Al1 F6 K3 [Pna2₁, No. 33], Hᵢ center, under the most favorable growth conditions for the defect; ML-r2SCAN with HSE06 band edges (remark: further charges may be stable); formation energy with Fermi level in mid gap 1.31 eV
hexagonal MoS₂(0001) with a tetragonal BaTiO₃(100) overlayer; ML-r2SCAN+rVV10 (remark: this method failed a lab check); work of separation 0.52 J/m²